Estimates, from a fitted model

Columns: ML-estimated melting temperature [K]; ML-estimated indentation hardness [gigapascals]; ML-estimated atomic volume [Å³/atom]; ML-estimated Debye characteristic temperature [K]; ML-estimated ΔH_f [eV per atom]
AuTa7: 2404 6.3 17.89 250 -0.06
KCl0.13Br0.87: 969 0.080 35.3 180 -2.1
Ag2Ni6S2Zn: 1201 2.68 13.53 280 -0.26
Cs5Al3Se7: 1114 0.97 36.0 140 -1.4
Zr0.82Y0.18O1.893: 2380 15.0 12.01 560 -3.8
Cs2SeI6: 714 0.66 42.6 100 -0.77
Ta0.15Ir0.85O2: 1868 16.4 10.83 420 -1.2
B2Rh (space group P6/mmm, no. 191): 1741 16.7 8.86 560 -0.22